Formula & Space group & System & Method & Remark & Result \\
\hline
Cu$_7$Co$_{17}$O$_{32}$ & No. 115 & - & ML-r2SCAN+U & - & hole mass 8.8 m_e \\
BaFeO2 & P42/mmc & - & ML-r²SCAN & - & hole mass 2.71 m_e \\
double-layer NbPS$_4$ & - & - & ML-r2SCAN+rVV10 & this method failed a lab check & work of separation 0.257 J/m² \\
Ra$_3$Zr$_2$S$_7$ & No. 139 & evaluated at temperature T = 300 K & ML-r2SCAN+rVV10 & - & isotopically pure lattice thermal conductivity 1.77 W/(m K) \\
Mg$_4$Zn$_3$Cu$_2$Ir$_2$Au$_2$ & No. 8 & - & ML-GGA-PBEsol & - & shear modulus 42.1 GPa \\
Cr3Si on AlGaN2(000-1) & - & - & ML-r²SCAN & - & interface energy 2.34 J/m² \\
AlFe$_4$ & No. 69 & (001) facet & ML-r²SCAN & - & work function 4.58 eV \\
monoclinic HfZrO$_4$ (001) [ferroelectric hafnia (100)] covered by hexagonal Ti$_2$InN (0001) & - & - & ML-r2SCAN+rVV10 with HSE06 band edges & this method failed a lab check & electron barrier 1.03 eV \\
Rb$_4$In$_2$S$_5$ & No. 2 & - & ML-r2SCAN+rVV10 & - & bulk modulus 20.9 GPa \\
Co$_4$MnPt$_3$ & No. 139 & - & ML-r²SCAN & - & predicted band gap 0.00 eV \\
BaRaO$_3$ & No. 62 & Ra–Ba exchange defect, charge: 0 & ML-r2SCAN+U & - & energy to exchange two nearby atoms 0.12 eV \\
double-layer NiTl$_4$N$_2$H$_8$O$_4$ & - & - & ML-r2SCAN+rVV10 & this method failed a lab check & work of separation 0.442 J/m² \\